ML estimates for possibly hypothetical materials (not simulated directly):

Within ML-HSE06 with spin–orbit coupling, an In0.9375Al0.0625As0.875P0.125/AlSb0.875As0.125 heterostructure, pseudomorphic on MgSe0.375Te0.625(001) (remark: this method failed a lab check) is found to have a barrier height for electrons going from In0.9375Al0.0625As0.875P0.125 to AlAs0.125Sb0.875 of 1.2 eV.
Al0.0625Ga0.9375As0.4375P0.5625/MgS0.75Te0.25 on AlAs(001) was studied in ML-HSE06 with spin–orbit coupling (remark: this method failed a lab check), where its barrier height for electrons going from Al0.0625Ga0.9375As0.4375P0.5625 to MgS0.75Te0.25 equals 0.2 eV.
a Ga0.25Al0.75P/In0.6875Al0.3125As0.375P0.625 heterostructure, pseudomorphic on GaAs0.625P0.375(001) was studied in ML-HSE06 with spin–orbit coupling (remark: this method failed a lab check), where its barrier height for electrons going from Al0.75Ga0.25P to In0.6875Al0.3125As0.375P0.625 equals 0.2 eV.
a Ge0.3125Si0.6875/Sn0.125Ge0.875 heterostructure, pseudomorphic on Si0.5Ge0.5(001) was studied in ML-HSE06 with spin–orbit coupling (remark: this method failed a lab check), where its barrier height for electrons going from Si0.6875Ge0.3125 to Ge0.875Sn0.125 equals 0.3 eV.
Within ML-HSE06 with spin–orbit coupling, Al0.1875Ga0.8125N/In0.0625Al0.375Ga0.5625N on GaN(0001) (remark: this method failed a lab check) is found to have a barrier height for electrons going from Al0.1875Ga0.8125N to In0.0625Al0.375Ga0.5625N of 0.0 eV.
Within ML-HSE06 with spin–orbit coupling, an In0.75Al0.25As0.3125P0.125Sb0.5625/CdTe heterostructure, pseudomorphic on MgSe0.1875Te0.8125(110) (remark: this method failed a lab check) is found to have a barrier height for electrons going from In0.75Al0.25As0.3125P0.125Sb0.5625 to CdTe of 0.7 eV.
CdTe/Hg0.5Cd0.5S0.125Te0.875 on CdTe(001) was studied in ML-HSE06 with spin–orbit coupling (remark: this method failed a lab check), where its barrier height for electrons going from CdTe to Hg0.5Cd0.5S0.125Te0.875 equals -0.7 eV.
Within ML-HSE06 with spin–orbit coupling, a Ga0.375In0.625As/ZnSe heterostructure, pseudomorphic on GaAs(001) (remark: this method failed a lab check) is found to have a barrier height for electrons going from In0.625Ga0.375As to ZnSe of 0.6 eV.
Within ML-HSE06 with spin–orbit coupling, a Zn0.875Cd0.125O/Ga0.1875Al0.8125N heterostructure, pseudomorphic on ZnO(10−10) (remark: this method failed a lab check) is found to have a barrier height for electrons going from Cd0.125Zn0.875O to Al0.8125Ga0.1875N of 1.4 eV.
In0.4375Ga0.5625As/Al0.3125Ga0.6875As0.9375Sb0.0625 on In0.25Al0.75As(001) was studied in ML-HSE06 with spin–orbit coupling (remark: this method failed a lab check), where its barrier height for electrons going from In0.4375Ga0.5625As to Al0.3125Ga0.6875As0.9375Sb0.0625 equals 0.5 eV.
a GaP0.25As0.75/Al0.1875Ga0.8125As0.125Sb0.875 heterostructure, pseudomorphic on Si0.25Ge0.75(001) was studied in ML-HSE06 with spin–orbit coupling (remark: this method failed a lab check), where its barrier height for electrons going from GaAs0.75P0.25 to Al0.1875Ga0.8125As0.125Sb0.875 equals 0.0 eV.
Within ML-HSE06 with spin–orbit coupling, In0.125Al0.875N/In0.1875Ga0.8125N on GaN(10−10) (remark: this method failed a lab check) is found to have a barrier height for electrons going from In0.125Al0.875N to In0.1875Ga0.8125N of -1.0 eV.